orthorhombic Cs2P3(001) with a monoclinic MoO2(10-1) overlayer by ML-r2SCAN+rVV10 with HSE06 band edges (remark: this method failed a lab check) → Schottky barrier Φn 1.4 eV
tetragonal CaHI(001) with a tetragonal TiAl(110) overlayer, fit 2 by ML-r2SCAN+rVV10 with HSE06 band edges (remark: this method failed a lab check) → Schottky barrier Φn 0.7 eV